Estimated by a model fitted to DFT

* ZnGaInO4 [P2/m, No. 10], nearest-neighbor V_In–Be_Zn pair, chemically ordered alloy: ML-predicted HSE binding energy (positive if they attract) (Be_Zn(+1) + v_In(0) → Be_Zn–v_In(+1)) 0.57 eV
* 4H-SiC [P6_3mc, No. 186], nearest-neighbor Sc_Si–Ga_C pair: estimated HSE binding energy (positive if they attract) (Fermi level at the valence band's top) 1.63 eV
* AlN, nearest-neighbor H_i–Re_Al pair: estimated HSE binding energy (positive if they attract) (Re_Al(+1) + H_i(+1) → Re_Al–H_i(+2)) -0.12 eV
* c-BAs, nearest-neighbor Be_B–Al_B pair: ML-HSE binding energy (positive if they attract) (Al_B(0) + Be_B(-1) → Al_B–Be_B(-1)) -0.03 eV
* ZnO, nearest-neighbor Cu_Zn–Ag_Zn pair: ML-estimated HSE binding energy (positive if they attract) (Ag_Zn(+1) + Cu_Zn(0) → Ag_Zn–Cu_Zn(+1)) 0.25 eV
* beta-Ga2O3, nearest-neighbor V_Ga–V_Ga pair: ML-estimated HSE binding energy (positive if they attract) (v_Ga(-2) + v_Ga(-2) → v_Ga–v_Ga(-4)) -0.24 eV
* Si, vanadium interstitial adjacent to the hydrogen interstitial: ML-predicted HSE binding energy (positive if they attract) (H_i(0) + vanadium_i(+1) → H_i–vanadium_i(+1)) 1.86 eV
* beta-Si3N4, nearest-neighbor Hf_Si–Fe_Si pair: surrogate HSE binding energy (positive if they attract) (Fe_Si(-1) + Hf_Si(0) → Fe_Si–Hf_Si(-1)) 0.2 eV
* InP, nearest-neighbor V_In–F_P pair: estimated HSE binding energy (positive if they attract) (F_P(+2) + v_In(-2) → F_P–v_In(0)) 2.58 eV
* wurtzite GaN [P63mc], As on Ga's site next to Fe on Ga's site: surrogate HSE binding energy (positive if they attract) (Fermi level at the conduction band's bottom) 0.28 eV
* bixbyite In2O3 [Ia-3, No. 206], nearest-neighbor La_In–Ca_In pair: estimated HSE binding energy (positive if they attract) (Fermi level at mid-gap) 0.04 eV
* zinc-blende SiGe [F-43m], C on Si's site next to interstitial vanadium (V, which isn't a vacancy), an ordered alloy: surrogate HSE binding energy (positive if they attract) (Fermi level at mid-gap) 0.32 eV
* tetragonal SnO, nearest-neighbor Sr_Sn–Ga_Sn pair: estimated HSE binding energy (positive if they attract) (Ga_Sn(+1) + Sr_Sn(0) → Ga_Sn–Sr_Sn(+1)) 0.13 eV
* MgO, nearest-neighbor Mn_i–Re_Mg pair: surrogate HSE binding energy (positive if they attract) (Re_Mg(+2) + Mn_i(+1) → Re_Mg–Mn_i(+3)) -0.29 eV
* GaAs, nearest-neighbor K_i–Sn_Ga pair: ML-predicted HSE binding energy (positive if they attract) (Sn_Ga(+1) + K_i(+1) → Sn_Ga–K_i(+2)) -0.28 eV
* GaSb, nearest-neighbor F_i–C_Ga pair: ML-HSE binding energy (positive if they attract) (C_Ga(+1) + F_i(-1) → C_Ga–F_i(0)) 0.57 eV